Surrogate-model predictions

According to ML-predicted HSE, the N(O)-Mnᵢ associate in baddeleyite-type hafnium oxide has a binding energy (positive if they attract) (Fermi level at the host's own trapped hole's level) of -3.93 eV. According to surrogate HSE, the Fe(Ga)-Si(Ga) associate in monoclinic gallium oxide has a binding energy (positive if they attract) (Fe_Ga(0) + Si_Ga(+1) → Fe_Ga–Si_Ga(+1)) of 0.02 eV. At the ML-HSE level, the Be(Zr)-Sn(Zr) associate in monoclinic zirconia in P2₁/c, #14 shows a binding energy (positive if they attract) (between neutral defects) of 0.43 eV. At the surrogate HSE level, the C(Ga)-Cᵢ associate in alpha-gallium nitride shows a binding energy (positive if they attract) (between neutral defects) of 3.64 eV. According to ML-HSE, Ag on C's site next to O on C's site in 3C-SiC in F-43m has a binding energy (positive if they attract) (between neutral defects) of 3.68 eV.